| Compound | Symmetry | Theory | Remark | Result |
|---|---|---|---|---|
| amorphous Fe80Si13Al7 | - | ML-r2SCAN | a learned potential made the glass | E_form 0.0 eV per atom |
| Ge4In2Te7 | No. 12 | ML-r²SCAN+rVV10 | - | K_0 35 GPa |